At the ML-r²SCAN level, AtGdO$_4$Tb$_2$ in P4/mmm, #123 shows an electron band mass of 1.39 m0.

According to ML-r2SCAN with HSE06 band edges, N on O's site in MgCO3 in R-3c (remark: further charges may be stable) has a (+/0) charge transition level above the VBM of 1.07 eV.

According to ML-r2SCAN+U, CaFeMg$_{14}$O$_{16}$ in Pmmm, #47 (T = 300 K) has a lattice contribution to thermal conductivity in the isotopically pure limit of 16.0 W m⁻¹ K⁻¹.

At the ML-r²SCAN level, BiIn$_4$Ir$_4$ in P$\bar{6}$m2, #187 shows a shear modulus μ of 50 GPa.

At the ML-r2SCAN+rVV10 with HSE06 band edges level, monolayer Bi2Se3 on Cu3Au(111) (remark: this method failed a lab check) shows a Φ$_{Bn}$ of -0.84 eV.

According to ML-r²SCAN, Ca$_3$Sc$_{12}$Zr in C2/m, #12 has a predicted band gap of 0.00 eV.

According to ML-r²SCAN, the (211) surface plane of Ca$_3$Ge$_5$O$_{12}$ in Ia$\bar{3}$d, #230 has a surface energy γ of 0.78 J/m^2.

At the ML-r2SCAN+rVV10 level, HfSe3 in P21/m shows an electron band mass of 0.37 m0.

According to ML-HSE, BaIrO$_6$Ti in P312, #149 has a predicted band gap of 1.96 eV.

At the ML-HSE06, on the structure from r2SCAN level, Gd$_2$Mg$_2$O$_5$ in C2/c, #15 shows a high-frequency dielectric constant (HSE06) of 3.71.

At the ML-RPBE level, the (01$\bar{1}$2) surface plane of AlNi$_8$Pa$_7$ in P3$_2$21, #154 shows a RPBE-calculated adsorption energy E$_{ads}$ for CO of -1.94 eV.

At the ML-r²SCAN level, V$_3$Al/a-Al$_2$O$_3$ (remark: a learned potential made the glass) shows a work of adhesion W$_{ad}$ for rigid separation of 2.00 J/m^2.

At the ML-r2SCAN+rVV10 level, amorphous S67Ti19Zr14 oxide (remark: a learned potential made the glass) shows a tensile modulus of 56 GPa.

At the ML-r2SCAN+rVV10 level, a-Ga$_{12}$S$_{88}$ (remark: a learned potential made the glass) shows a tensile modulus of 13.9 GPa.

At the ML-r2SCAN with HSE06 band edges level, a CaGe contact on 3C-SiC (110) (remark: this method failed a lab check) shows a Φ$_{Bn}$ of 0.60 eV.

According to ML-r²SCAN, BaSr2Cu2Ag4S6 in C2/c (remark: without LO-TO splitting) has a highest-frequency Γ mode without LO–TO splitting of 309 cm⁻¹.

At the ML-r²SCAN level, CaDy$_2$O$_4$ in C2/m, #12 (T = 300 K) shows a lattice contribution to thermal conductivity in the isotopically pure limit of 4.8 W m⁻¹ K⁻¹.

According to ML-r2SCAN+U, CdN$_2$O$_{16}$P$_4$ in P2$_1$/c, #14 has a shear modulus μ of 13.9 GPa.

According to ML-HSE, Eu$_\text{Y}$ in Ga$_4$O$_{15}$Sr$_6$Y$_2$ in C2, #5 (remark: further charges may be stable) has a (+/0) charge transition level above the VBM of 0.72 eV.

At the ML-r²SCAN level, K$_2$Sn$_2$Sr in P4/nmm, #129 shows a ρ(300 K) of 81 μΩ cm.

According to ML-HSE, Al5In5Te8S8 in I212121 has a predicted band gap of 1.63 eV.

According to ML-r²SCAN, CuNi$_3$P$_4$Sr$_2$ in P$\bar{4}$m2, #115 has a shear modulus μ of 62 GPa.

According to an ML model of the study of adsorption in HSE06 (starting from r2SCAN's structures), the (01-12) surface of HfTi4Sn4C7 in R-3m has an E$_{ads}$ of OH (HSE06) of -0.64 eV.

According to ML-r2SCAN+U, the (1$\bar{1}$0) surface plane of Al$_3$O$_6$Pb in P$\bar{1}$, #2 has an ionization energy of 6.61 eV.